Estimated by a model fitted to DFT

estimated DFT-r2SCAN gives migration of the Na interstitial in gallium phosphide (GaP) in #216 (zinc-blende, charge state +1) a migration barrier of 1 eV.
ML-predicted DFT-r2SCAN predicts that diffusion of the C$_\text{Te}$-V$_\text{Te}$ complex in zinc telluride (ZnTe) in #216 (zinc-blende, charge state -2) has a migration barrier of 2.09 eV.
ML-predicted DFT-r2SCAN gives diffusion of the Mo$_\text{Si}$-V$_\text{Si}$ complex in silicon carbide (SiC) in #216 (3C, charge state 0) a migration barrier of 4.8 eV.
ML-predicted DFT-r2SCAN predicts that diffusion of the As$_\text{O}$-V$_\text{O}$ complex in titanium dioxide (TiO$_{2}$) in #141 (anatase, charge state +1) has a migration barrier of 2.17 eV.
estimated DFT-r2SCAN gives migration of the Au interstitial in zirconia (ZrO$_{2}$) in #14 (monoclinic, charge state +2) a migration barrier of 3.13 eV.
estimated DFT-HSE06 predicts that Ga migration by the interstitial mechanism in ZrSiO4 in I41/amd (zircon-type, charge -1) has a migration barrier of 0.56 eV.
ML-predicted DFT-r2SCAN predicts that migration of the Cd interstitial in hafnium oxide (HfO$_{2}$) in #14 (monoclinic, charge state +2) has a migration barrier of 2.56 eV.
ML-DFT-r2SCAN predicts that Co migration by the interstitial mechanism in Cu2O in Pn-3m (cuprite, charge +2) has a migration barrier of 0.56 eV.
estimated DFT-r2SCAN gives W migration by the interstitial mechanism in LiTaO3 in R3c (rhombohedral, charge +2) a migration barrier of 2.16 eV.
ML-estimated DFT-r2SCAN predicts that diffusion of the Cl$_\text{O}$-V$_\text{O}$ complex in lanthanum oxide (La$_{2}$O$_{3}$) in #164 (hexagonal, charge state +1) has a migration barrier of 2.63 eV.
ML-estimated DFT-r2SCAN gives migration of the S interstitial in indium phosphide (InP) in #216 (zinc-blende, charge state +1) a migration barrier of 1.08 eV.
surrogate DFT-r2SCAN gives diffusion of the Se$_\text{O}$-V$_\text{O}$ complex in alumina (Al$_{2}$O$_{3}$) in #167 (corundum, charge state +2) a migration barrier of 2.76 eV.